ML-r²SCAN gives YPd₅Bi₂ (I4/mmm, #139) a shear elastic modulus of 21.1 GPa. ML-r²SCAN gives Ta₂Ag₄As₄O₁₉ (P-1, #2) a static dielectric constant of 13.8. ML-HSE06 + SOC predicts that a Cd₀.₉₃₇₅Mg₀.₀₆₂₅S₀.₁₈₇₅Se₀.₆₈₇₅Te₀.₁₂₅/Ge₀.₅Si₀.₅ heterostructure, (001) orientation, at the in-plane lattice constant of Ge (remark: this method failed a lab check) has a valence band offset E_v(Cd₀.₉₃₇₅Mg₀.₀₆₂₅S₀.₁₈₇₅Se₀.₆₈₇₅Te₀.₁₂₅) − E_v(Si₀.₅Ge₀.₅) of -0.75 eV. ML-HSE predicts that ZrTa₃Fe₁₂Ge₄Mo₄ (P-4m2, #115) has a predicted electronic band gap of 0.00 eV.